Compound	Symmetry	Case	Theory	Percent 4-phonon contribution to τ⁻¹ of heat-carrying phonons
Ca2TlRuO6	P21/c, monoclinic	at 300 K	ML-r2SCAN	13.9
CaTi2Ga2P2O13	P21, monoclinic	at 300 K	ML-r2SCAN+U	16.3
Zr7SnO16	P1, triclinic	at 300 K	ML-r2SCAN	5.04
CaIr2P2	P3221, trigonal	at 300 K	ML-r2SCAN	4.06
Ni2P3SO4	P-1, triclinic	at 300 K	ML-r2SCAN	15.4
NaFeO3	C2/m, monoclinic	at 300 K	ML-r2SCAN	12.4
NiU3O10	P-1	at 300 K	ML-r2SCAN+U	7.2
Ca2CuS2F2	P-1	at 300 K	ML-r2SCAN	13.1
InAg4BiB2Se4S4	I-4, tetragonal	at 300 K	ML-r2SCAN	25.8
La5O2NS4	C2/m, monoclinic	at 300 K	ML-r2SCAN	5.50
Be3As2	I-42d, tetragonal	at 300 K	ML-r2SCAN+rVV10	7.6
BaSrWO5	C2221	at 300 K	ML-r2SCAN	15.7